At the ML-r²SCAN+rVV10 level, La2TlTaO7 (space group Pmm2) shows a mean electron effective mass of 0.6 m_e. At the ML-r2SCAN meta-GGA level, IrEuKH6 (space group P-1) shows a mean electron effective mass of 0.9 m_e. At the ML-r2SCAN meta-GGA level, Sr5Ag2O8 (space group I4/mmm) shows a mean electron effective mass of 0.7 m_e. According to ML-r2SCAN meta-GGA, Ag2Al4NaRbF16 (space group Amm2) has a mean electron effective mass of 0.6 m_e. At the ML-r2SCAN meta-GGA level, Zn3BeSe4 (space group P-43m) shows a mean electron effective mass of 0.16 m_e. According to ML-r²SCAN+rVV10, Ga16H12Na2O6 (space group P1) has a mean electron effective mass of 0.8 m_e. According to ML-r²SCAN+rVV10, H11C6SN3 (space group P-1) has a mean electron effective mass of 4 m_e. At the ML-r2SCAN meta-GGA level, Sr5Pd3Pt2O15 (space group C2) shows a mean electron effective mass of 4 m_e. According to ML-r²SCAN+rVV10, C10H16Cl2N2O4 (space group P21/c) has a mean electron effective mass of 6 m_e. According to ML-r²SCAN+rVV10, C11H14ClNS2 (space group P21) has a mean electron effective mass of 6 m_e. According to ML-r2SCAN meta-GGA, BaNb2S6 (space group Pbam) has a mean electron effective mass of 1.0 m_e. According to ML-r²SCAN+rVV10, MgBe3Te4 (space group P-43m) has a mean electron effective mass of 0.4 m_e. According to ML-r2SCAN meta-GGA, Mg3O2F2 (space group P21/c) has a mean electron effective mass of 0.4 m_e. According to ML-r2SCAN meta-GGA, Y3CrSe6 (space group Pnnm) has a mean electron effective mass of 0.5 m_e. According to ML-r²SCAN+rVV10, VPuEr2I12 (space group Pm) has a mean electron effective mass of 15 m_e. At the ML-r²SCAN+rVV10 level, MgCaLi2Na2Te4 (space group P3m1) shows a mean electron effective mass of 0.5 m_e. At the ML-r²SCAN+rVV10 level, K32CsFr7I5Cl35 (space group Immm) shows a mean electron effective mass of 0.4 m_e. According to ML-r²SCAN+U+rVV10, VNpTlCl6 (space group P312) has a mean electron effective mass of 21 m_e. According to ML-r2SCAN meta-GGA, IrNb2LaO9 (space group P-1) has a mean electron effective mass of 7 m_e. According to ML-r2SCAN meta-GGA, KNi12Si4O26S2F (space group R-3m) has a mean electron effective mass of 5 m_e. At the ML-r²SCAN+rVV10 level, Ga2LiRaSb2As (space group P-1) shows a mean electron effective mass of 0.23 m_e. At the ML-r²SCAN+rVV10 level, ordered Y2Se2.5S0.5 (space group C2/m) shows a mean electron effective mass of 0.4 m_e. At the ML-r²SCAN+rVV10 level, Si6H4As3O (space group P212121) shows a mean electron effective mass of 1.2 m_e. At the ML-HSE06 with spin-orbit coupling where it matters, over all directions level, MnZn3S4 (space group P-4m2) shows a mean electron effective mass of 0.4 m_e. At the ML-r2SCAN meta-GGA level, Zn8TeSe2S5 (space group C2) shows a mean electron effective mass of 0.18 m_e. At the ML-r2SCAN meta-GGA level, IrSe2O6 (space group P21/c) shows a mean electron effective mass of 7 m_e. According to ML-r2SCAN meta-GGA, CuBO4H4Br (space group Pnnn) has a mean electron effective mass of 20 m_e. At the ML-r²SCAN+rVV10 level, Ti15H33C15IO8 (space group P1) shows a mean electron effective mass of 9 m_e. According to ML-r2SCAN meta-GGA, Sb3AuO6 (space group P2/m) has a mean electron effective mass of 1.0 m_e. According to ML-r²SCAN+rVV10, Sb3PRu4S16 (space group C2/m) has a mean electron effective mass of 0.9 m_e. At the ML-r²SCAN+rVV10 level, AgCe2CsS4 (space group C2/m) shows a mean electron effective mass of 6 m_e. According to ML-r2SCAN meta-GGA, Mo7Mg3O24 (space group P-1) has a mean electron effective mass of 17 m_e.